formula; method; Schottky barrier height for electrons [eV]
Sn(100) on ScPO4(100) (zircon structure); ML-r2SCAN+rVV10 with HSE06 band edges; 2.0
Au(111) coating on KMgF3(110); ML-r2SCAN+rVV10 with HSE06 band edges; 4.3
V(110) on MgGa2O4(001) (spinel structure); ML-r2SCAN+rVV10 with HSE06 band edges; 0.7
Pd(111) coating on Ti-terminated CaTiO3(010); ML-r2SCAN+rVV10 with HSE06 band edges; 1.0
Ga(010) coating on diamond-structured C(110); ML-r2SCAN+rVV10 with HSE06 band edges; 4.1
Rh(001) on LaInO3(100) (orthorhombic perovskite structure); ML-r2SCAN+rVV10 with HSE06 band edges; 1.7
Cu(111) coating on KMgF3(110); ML-r2SCAN+rVV10 with HSE06 band edges; 3.6
Ir(001) coating on MgWO4(010); ML-r2SCAN+rVV10 with HSE06 band edges; 1.1
Rh(111) on Ti-ended CaTiO3(010) (orthorhombic perovskite structure); ML-r2SCAN+rVV10 with HSE06 band edges; 0.8
W(110) coating on Li2O(111); ML-r2SCAN+rVV10 with HSE06 band edges; 5.0
CuAu(101) coating on β-gallia-structured Ga2O3(010); ML-r2SCAN+rVV10 with HSE06 band edges; 1.5
Ir(001) coating on BAs(110); ML-r2SCAN+rVV10 with HSE06 band edges; 1.6
CoAl(110) coating on ZrO2-terminated BaZrO3(001); ML-r2SCAN+rVV10 with HSE06 band edges; 1.7
CoAl(110) coating on MgO(110); ML-r2SCAN+rVV10 with HSE06 band edges; 2.9
Zn(0001) coating on Zr-terminated CaZrO3(010); ML-r2SCAN+rVV10 with HSE06 band edges; 2.1
V(110) coating on B2O3(01−11); ML-r2SCAN+rVV10 with HSE06 band edges; 3.2
La(111) coating on Sr-terminated SrHfO3(010); ML-r2SCAN+rVV10 with HSE06 band edges; 1.1
Ir(111) coating on Nb2O5(111); ML-r2SCAN+rVV10 with HSE06 band edges; 0.9
Re(0001) on KBr(110) (rock salt structure); ML-r2SCAN+rVV10 with HSE06 band edges; 2.1
Nb(110) coating on La2O3(0001); ML-r2SCAN+rVV10 with HSE06 band edges; 1.1
TiAl(101) coating on BaWO4(101); ML-r2SCAN+rVV10 with HSE06 band edges; 1.3
In(101) on BiOCl(001) (matlockite structure); ML-r2SCAN+rVV10 with HSE06 band edges; -0.2
Ta(110) coating on Mg-terminated KMgF3(001); ML-r2SCAN+rVV10 with HSE06 band edges; 3.5
NiAl(110) on Y2SiO5(001) (X2 oxyorthosilicate structure); ML-r2SCAN+rVV10 with HSE06 band edges; 3.0
Bi(0001) on Sn-ended CaSnO3(010) (orthorhombic perovskite structure); ML-r2SCAN+rVV10 with HSE06 band edges; 1.4
Cd(0001) coating on β-gallia-structured Al2O3(100); ML-r2SCAN+rVV10 with HSE06 band edges; 2.4
Cd(0001) coating on polar orthorhombic hafnia-structured ZrO2(210); ML-r2SCAN+rVV10 with HSE06 band edges; 1.7
RuAl(110) coating on SnO2(110); ML-r2SCAN+rVV10 with HSE06 band edges; -0.2
Ru(0001) on KBr(110) (rock salt structure); ML-r2SCAN+rVV10 with HSE06 band edges; 2.1
Ir(111) on AlPO4(10−12) (berlinite structure); ML-r2SCAN+rVV10 with HSE06 band edges; 3.4
Hf(0001) coating on Ti-terminated PbTiO3(100); ML-r2SCAN+rVV10 with HSE06 band edges; 0.2
V(110) coating on BaSO4(001); ML-r2SCAN+rVV10 with HSE06 band edges; 2.7